Approximate values: calculated results with some random noise added.

Here the conduction-band offset (top layer minus the bottom layer) for a BN/CaI2 heterobilayer is given by approximate r2SCAN+rVV10 with HSE06 band edges as about 1.14 eV.
According to approximate r2SCAN+rVV10 with HSE06 band edges, the conduction-band offset (top layer minus the bottom layer) for an InSe/WS2 heterobilayer equals -0.33 eV.
Approximate r2SCAN+rVV10 with HSE06 band edges | BiOCl on HfSe3 | conduction-band offset (top layer minus the bottom layer) | about 0.6 eV
Turning to a Mo0.75W0.25S2/HfSe2 heterobilayer, the approximate r2SCAN+rVV10 with HSE06 band edges conduction-band offset (top layer minus the bottom layer) amounts to 0.8 eV.
[approximate r2SCAN+rVV10 with HSE06 band edges] The conduction-band offset (top layer minus the bottom layer) for Sb2Te3 on Mo0.5W0.5Se2 is about -0.73 eV.
For CH on AlOCl, the conduction-band offset (top layer minus the bottom layer) expected from approximate r2SCAN+rVV10 with HSE06 band edges is 0.47 eV.
Approximate r2SCAN+rVV10 with HSE06 band edges conduction-band offset (top layer minus the bottom layer) for a BiOCl/phosphorene heterobilayer: -0.51 eV.
Within the approximate r2SCAN+rVV10 with HSE06 band edges approximation, the conduction-band offset (top layer minus the bottom layer) for an In2Se3-tet/PbI2 heterobilayer takes the value 0.24 eV.
With approximate r2SCAN+rVV10 with HSE06 band edges, the conduction-band offset (top layer minus the bottom layer) for a Bi2Te2Se/ZrNBr heterobilayer is -0.73 eV.
For a SnSe2/MgAl2S4 heterobilayer, the approximate r2SCAN+rVV10 with HSE06 band edges conduction-band offset (top layer minus the bottom layer) is -2.43 eV.
Based on approximate r2SCAN+rVV10 with HSE06 band edges, the conduction-band offset (top layer minus the bottom layer) for BN on CH is estimated at about -0.39 eV.
Applied to a HfSe3/MoS2 heterobilayer, approximate r2SCAN+rVV10 with HSE06 band edges gives the conduction-band offset (top layer minus the bottom layer) as about -0.7 eV.
System: PtTeSe on MoTe2; functional: approximate r2SCAN+rVV10 with HSE06 band edges; conduction-band offset (top layer minus the bottom layer): -0.7 eV.
If approximate r2SCAN+rVV10 with HSE06 band edges is used for a GeH/Mo0.75W0.25Te2 heterobilayer, the resulting conduction-band offset (top layer minus the bottom layer) is about 0.9 eV.
The approximate r2SCAN+rVV10 with HSE06 band edges functional places the conduction-band offset (top layer minus the bottom layer) for SnS on PbFI at about 1.27 eV.
For the conduction-band offset (top layer minus the bottom layer) of a PtSSe/PtTeS heterobilayer, approximate r2SCAN+rVV10 with HSE06 band edges yields 0.8 eV.
